Surrogate-model predictions

| Compound | Symmetry | Case | Theory | Remark | Result |
|---|---|---|---|---|---|
| 3C-SiC | - | phosphorus on the silicon site next to interstitial copper | ML-estimated HSE06 | - | binding energy for E_F pinned at the conduction band's bottom 0.73 eV |
| β-Si3N4 | P63/m | interstitial Na atom in the first coordination shell of the Mg_Si substitutional defect | ML-HSE06 | - | energy lowering upon pairing, Mg_Si(0) + Na_i(+1) → Mg_Si–Na_i(+1) 0.56 eV |
| tetragonal SrTiO3 | - | Sr at an interstitial site adjacent to Mo on the Sr sublattice | ML-HSE06 | - | binding energy for Mo_Sr(-1) + Sr_i(+2) + e⁻ → Mo_Sr–Sr_i(0) 0.94 eV |
| rhombohedral LaAlO3 | - | Ga in interstitial configuration in the +3 charge state | ML-predicted r2SCAN | - | migration enthalpy 0.93 eV |
| zincite (ZnO) | - | B in place of one Zn atom paired with Ge replacing a Zn atom | ML-predicted HSE06 | - | Fermi-level-dependent binding energy at the valence band's top -0.69 eV |
| HfO2 | Pca21 | S_O-Sr_Hf complex | estimated HSE06 | - | E_B (neutral) 3.01 eV |
| ZnTe | - | Zn-site W with an adjacent Zn vacancy carrying total charge -2, zinc-blende | ML-predicted HSE06 | - | diffusion barrier 1.67 eV |
| monoclinic ZrO2 | P21/c | extra, interstitial manganese atom beside titanium on the zirconium site | ML-HSE06 | shallow levels aren't counted | transition level above valence band (+5/+4) 0.13 eV |
| InGaZnO4 | P2/m | F_O-La_Ga pair, an ordered alloy | ML-predicted HSE06 | shallow levels aren't counted | ε(+2/+1) − E_V 0.04 eV |
| rutile GeO2 | - | Al on Ge's site next to As on O's site | ML-HSE06 | shallow levels aren't counted | transition level for +2/0 relative to the VBM 1.77 eV |
| ZnSe | - | +2 state of Ge_i, zinc-blende | estimated r2SCAN | - | energy barrier for diffusion (excluding formation) 0.75 eV |
| zinc-blende CdTe | - | interstitial Be next to interstitial H | ML-estimated HSE06 | shallow levels aren't counted | +3/+1 charge-state transition energy above the VBM 0.31 eV |
| alpha-quartz SiO2 | P3221 | complex of substitutional germanium on the silicon sublattice and niobium replacing a silicon atom | surrogate HSE06 | - | association energy for Ge_Si(0) + Nb_Si(-1) → Ge_Si–Nb_Si(-1) 0.52 eV |
| α-Al2O3 | R-3c | C_i-H_i complex | estimated HSE06 | - | binding energy (positive if they attract) (C_i(0) + H_i(+1) → C_i–H_i(+1)) 1.36 eV |
| diamond cubic Si | Fd-3m | 1NN complex of an interstitial Na atom with interstitial H | surrogate HSE06 | - | binding energy (positive if they attract) (between neutral defects) 1.5 eV |
| zinc-blende GaAs | F-43m | Fe on Ga's site next to P on Ga's site | ML-HSE06 | - | binding energy (positive if they attract) (Fe_Ga(-1) + P_Ga(+1) → Fe_Ga–P_Ga(0)) 0.42 eV |
| h-BN | P63/mmc | first-neighbour pair formed by one C atom in an interstitial position and the Li interstitial | ML-estimated HSE06 | - | energy gain upon C_i(-1) + Li_i(+1) → C_i–Li_i(0) 2.68 eV |
| Ir | Fm-3m | vacancy-mediated As diffusion, fcc, on Ir's site, paired with a vacancy of Ir | ML-predicted r2SCAN | - | diffusion barrier 1.95 eV |
| zinc-blende InP | - | first-neighbour pair formed by Ca on the In sublattice and B at a site normally held by In | ML-predicted HSE06 | - | neutral-state association energy 0.18 eV |
| β-Ga2O3 | - | complex of a B_Ga substitution and Be in place of one Ga atom | ML-predicted HSE06 | - | charge-conserving binding energy for B_Ga(0) + Be_Ga(0) → B_Ga–Be_Ga(0) 0.19 eV |
| fluorite CaF2 | - | nearest-neighbour pair of Cl at an interstitial site and Te on the F sublattice | ML-predicted HSE06 | shallow levels aren't counted | -1/-2 transition level relative to the CBM (downward) 4.25 eV |
| MgO | Fm-3m | Br_O-Sn_Mg complex | ML-HSE06 | shallow levels aren't counted | ε(+1/0) above the valence band maximum 5.8 eV |
| TaC | Fm-3m | Sn_C + V_C complex, rock-salt | ML-r2SCAN | - | migration barrier 4.84 eV |
| orthorhombic Si2N2O | - | Na_Si-Ti_Si complex | estimated HSE06 | shallow levels aren't counted | E(+1/0) − E_VBM 0.85 eV |